Rough figures, taken from calculations and perturbed at random

crystal  space group  system  method  binding energy (positive if they attract) (Sn_Hf(0) + Li_i(+1) → Sn_Hf–Li_i(+1)) [eV]
monoclinic HfO2  P21/c  Sn on Hf's site next to interstitial Li  approximate HSE06  -0.12